Estimated by a model fitted to DFT

ML-predicted r2SCAN+rVV10 predicts that PbTi3O7 (001) [P2_1/m] on Ag3PSe4 (010) [Pmn2_1] has a work of separation of 0.51 J/m².